Estimates for ideal, clean interfaces

surrogate r2SCAN+rVV10 predicts that the RbHoSe₂(10-14)/MgGeN₂(010) interface has a work of interfacial separation of 0.78 J m⁻².
surrogate r2SCAN+rVV10 predicts that the Th(100)/PtAl(111) interface has a work of interfacial separation of 4.03 J m⁻².
surrogate r2SCAN+rVV10 gives Pnma SrRuO3(010) on P4/mmm NbRu(101) a work of interfacial separation of 4.67 J m⁻².
surrogate r2SCAN+rVV10 predicts that the LaNbO₄(22-1)/InSe(0001) (P6₃/mmc) interface has a work of interfacial separation of 0.46 J m⁻².
surrogate r2SCAN+rVV10 gives the B(01-12)/Ba₂ZnSb₂(010) interface a work of interfacial separation of 1.39 J m⁻².
surrogate r2SCAN+rVV10 predicts that the NbGa₃(112)/Sr₂Sn(100) interface (remark: this method failed a lab check: work of separation) has a work of interfacial separation of 1.33 J m⁻².
surrogate r2SCAN+rVV10 predicts that the V₃Si(100)/MgCu₂(110) interface has a work of interfacial separation of 3.27 J m⁻².
surrogate r2SCAN+rVV10 gives the InTe(110)/Cs₂ZrCl₆(110) interface (remark: this method failed a lab check: work of separation) a work of interfacial separation of 0.17 J m⁻².
surrogate r2SCAN+rVV10 gives the PbTi₃O₇(001)/CuPN₂(110) interface a work of interfacial separation of 1.44 J m⁻².
surrogate r2SCAN+rVV10 gives Pm-3m ZrRu(100) on P-3m1 Ag2F(10-10) a work of interfacial separation of 3.81 J m⁻².
surrogate r2SCAN+rVV10 predicts that the Au(111)–andalusite-type Al₂SiO₅(101) interface (remark: this method failed a lab check: a work of adhesion's change between two substrates) has a work of separation (WoS) of 0.45 J m⁻².
surrogate r2SCAN+rVV10 gives the Hf(10-10)/Mo₃Ge(100) interface a work of interfacial separation of 5 J m⁻².
surrogate r2SCAN+rVV10 predicts that the Ag₂F(10-10)/LaSb(100) interface has a work of interfacial separation of 1.61 J m⁻².
surrogate r2SCAN+rVV10 gives the Nb₅N₆(10-10)/Pd₇Se₄(100) interface a work of interfacial separation of 2.96 J m⁻².
surrogate r2SCAN+rVV10 predicts that the CaO(100)/RbF(100) interface has a work of interfacial separation of 0.33 J m⁻².
surrogate r2SCAN+rVV10 gives the NbGe₂(10-10)/Pd₃Sn(110) interface a work of interfacial separation of 3.6 J m⁻².